1L-α-In₂Se₃ (octahedral In down) on a TiN (100) electrode; ML-r²SCAN+rVV10 with HSE06 band edges (remark: this method failed a lab check); barrier height ΦBn -0.6 eV
1L-ZrS₂ on an Ag (100) electrode; ML-r²SCAN+rVV10 with HSE06 band edges (remark: this method failed a lab check); barrier height ΦBn 0.3 eV
monolayer GeSe on Ir(111); ML-r²SCAN+rVV10 with HSE06 band edges (remark: this method failed a lab check); barrier height ΦBn 0.9 eV
monolayer GaS on Zn(0001); ML-r²SCAN+rVV10 with HSE06 band edges (remark: this method failed a lab check); barrier height ΦBn 0.6 eV
1L-BiOCl on a RuO₂ (110) electrode; ML-r²SCAN+rVV10 with HSE06 band edges (remark: this method failed a lab check); barrier height ΦBn 0.5 eV
1L-InSe on a Cu (111) electrode; ML-r²SCAN+rVV10 with HSE06 band edges (remark: this method failed a lab check); barrier height ΦBn 0.2 eV
1L-Sb₂Te₃ on a TaN (110) electrode; ML-r²SCAN+rVV10 with HSE06 band edges (remark: this method failed a lab check); barrier height ΦBn -0.2 eV
1L-MoSSe (Se side down) on a Ta₂Se electrode; ML-r²SCAN+rVV10 with HSE06 band edges (remark: this method failed a lab check); barrier height ΦBn 0.4 eV
monolayer WSi2N4 on NbS2; ML-r²SCAN+rVV10 with HSE06 band edges (remark: this method failed a lab check); barrier height ΦBn 2.4 eV
1L-ZrS₂ on an Ag (110) electrode; ML-r²SCAN+rVV10 with HSE06 band edges (remark: this method failed a lab check); barrier height ΦBn 0.3 eV
1L-WSSe (S side down) on a HfN (100) electrode; ML-r²SCAN+rVV10 with HSE06 band edges (remark: this method failed a lab check); barrier height ΦBn 0.4 eV
1L-GaTe on a Sb (011̄2) electrode; ML-r²SCAN+rVV10 with HSE06 band edges (remark: this method failed a lab check); barrier height ΦBn 0.6 eV